| formula | method | density [g/cm³] |
|---|---|---|
| amorphous Y2O3/Ta2O5-doped SiO2 (9.4 mol% Y2O3 and 1.7 mol% Ta2O5) | an ML model of a learned potential | 2.80 |